Surrogate-model predictions

Task: estimate the ML-predicted r2SCAN+rVV10 result for a hexagonal MoS2(0001)/rhombohedral KSmS2(0001) stack.
Answer: work of separation 0.2 J/m2

Task: estimate the ML-predicted r2SCAN+rVV10 result for an orthorhombic Ru2Si(010)/CsCl-type VTc(110) stack.
Answer: work of separation 5.8 J/m2

Task: estimate the ML-predicted r2SCAN+rVV10 result for a CaCu5-type YCo5(0001)/hexagonal LaSeF(0001) stack (remark: this method failed a lab check: work of separation).
Answer: work of separation 1.2 J/m2

Q: What does ML-predicted r2SCAN+rVV10 give for a trigonal BaSb2O6(10-12)/trigonal SrSb2O6(10-12) stack?
A: The work of separation is 2.8 J/m2.

Q: What does ML-predicted r2SCAN+rVV10 give for the LiCl(110)–Ba(110) interface (remark: this method failed a lab check: a work of adhesion's change between two substrates)?
A: The work of separation is 0.5 J/m2.

Q: What does ML-predicted r2SCAN+rVV10 give for a L12 ScRh3(111)/α-Li2O(111) stack (remark: this method failed a lab check: work of separation)?
A: The work of separation is 1 J/m2.

Q: What does ML-predicted r2SCAN+rVV10 give for an anti-K2NiF4-type Ca4P2O(110)/orthorhombic AgCu2PS4(010) stack?
A: The work of separation is 0.6 J/m2.

Task: estimate the ML-predicted r2SCAN+rVV10 result for a cubic AlSb(110)/B1 KI(110) stack.
Answer: work of separation 0.2 J/m2

Task: estimate the ML-predicted r2SCAN+rVV10 result for a H-phase Ti2AlN(0001)/tetragonal Ti3Ge(101) stack.
Answer: work of separation 4.1 J/m2

Task: estimate the ML-predicted r2SCAN+rVV10 result for a cubic Nb3Sn(110)/post-perovskite CaPtO3(110) stack (remark: this method failed a lab check: work of separation).
Answer: work of separation 5.1 J/m2

Q: What does ML-predicted r2SCAN+rVV10 give for a Pu2C3-type Y2C3(110)/α-Al(110) stack?
A: The work of separation is 2.1 J/m2.

Q: What does ML-predicted r2SCAN+rVV10 give for P-31c Ti6O(0001) on Im-3m Li(110)?
A: The work of separation is 2 J/m2.

Task: estimate the ML-predicted r2SCAN+rVV10 result for the Mg-ended KMgF3(001)–CuPd(110) interface (remark: this method failed a lab check: a work of adhesion's change between two substrates).
Answer: work of separation 0.6 J/m2

Q: What does ML-predicted r2SCAN+rVV10 give for an orthorhombic Nb2B3(010)/trigonal HfSe2(0001) stack (remark: this method failed a lab check: work of separation)?
A: The work of separation is 1.6 J/m2.

Q: What does ML-predicted r2SCAN+rVV10 give for an orthorhombic HfSi(001)/tetragonal SnO2(100) stack (remark: this method failed a lab check: work of separation)?
A: The work of separation is 2.4 J/m2.

Q: What does ML-predicted r2SCAN+rVV10 give for F-43m InSb(111)A on P-3m1 CaI2(0001)?
A: The work of separation is 0.2 J/m2.